Predictions of a model fitted to DFT for known or invented materials (not calculations).

We ran ML-r²SCAN on B₂GaLaTe₆ (R3̄, No. 148) and found that its strongest infrared line is 635 cm-1.
When LaO₆PdTe (P3̄1c, No. 163) is calculated with ML-r2SCAN and HSE06, the strongest infrared line is 471 cm-1.
When Ga₇Se₁₀ (gallium selenide) (R32, No. 155) is calculated with ML-r2SCAN+rVV10 and r2SCAN, the strongest infrared line is 222 cm-1.
We ran ML-r2SCAN+rVV10 and r2SCAN on MgCaS2 (P-6m2) and found that its strongest infrared line is 258 cm-1.
We ran ML-PBEsol+U on CuCd2GaS4 (Pmn21) and found that its strongest infrared line is 293 cm-1.
We ran ML-r2SCAN+rVV10 and r2SCAN on AgHg2AlTe4 (Pmn21) and found that its strongest infrared line is 314 cm-1.
We ran ML-r²SCAN on HO₇Ta₃ (Cm, No. 8) and found that its strongest infrared line is 869 cm-1.
We ran ML-r²SCAN on Ba₃Ta₂O₈ (barium tantalum oxide) (P4̄, No. 81) and found that its strongest infrared line is 646 cm-1.
We ran ML-r2SCAN+rVV10 and r2SCAN on AgAlSTe (Cc, No. 9) and found that its strongest infrared line is 416 cm-1.
When CaTi₂O₅ (calcium titanium oxide) (Pbam, No. 55) is calculated with ML-r²SCAN, the strongest infrared line is 340 cm-1.
We ran ML-r2SCAN and HSE06 on In₄P₄SZn (P2₁, No. 4) and found that its strongest infrared line is 296 cm-1.
When AgAs₂MgSbY₂ (P2₁, No. 4) is calculated with ML-r²SCAN, the strongest infrared line is 207 cm-1.